Surrogate-model predictions

A Te substitutional complexed with an Al substitutional (Te_{C}–Al_{C}) in diamond (carbon) was studied in estimated HSE06, where its E_b ((Al_{C}-Te_{C})^0 formed from Al_{C}^-1 + Te_{C}^+1, energy cost of separating the pair) equals 1.16 eV. Within surrogate HSE06, a Fe interstitial complexed with a Ga substitutional (Fe_{i}–Ga_{Ge}) in germanium-I (remark: shallow levels aren't counted) is found to have a (+1/0) level relative to the valence band maximum of 0.06 eV. Within ML-predicted HSE06, Ti on the In site complexed with Ca on the In site (Ti_{In}–Ca_{In}) in bixbyite indium sesquioxide is found to have an E_b (Fermi level at the host's own trapped hole's level, energy cost of separating the pair) of 0.09 eV. Mo on the La site complexed with Be on the Al site (Mo_{La}–Be_{Al}) in rhombohedral perovskite lanthanum aluminum oxide was studied in surrogate HSE06 (remark: shallow levels aren't counted), where its (+3/+2) level relative to the valence band maximum equals 0.32 eV.